Estimated by a model fitted to DFT

P-31m Ta₂N(0001)/Fm-3m PbSe(100) / ML-estimated r2SCAN+rVV10 (remark: this method failed a lab check: work of separation) / work of separation W_sep: 2.65 J/m^2
P-3m1 HfTe2(0001) on Cmcm TiSi2(001) / ML-estimated r2SCAN+rVV10 / work of separation W_sep: 0.53 J/m^2